Estimated by a model fitted to DFT

surrogate r2SCAN predicts that Zn(Si) diffusing via V(Si) [+2] in SiC (3C) has a diffusion barrier of 4.88 eV.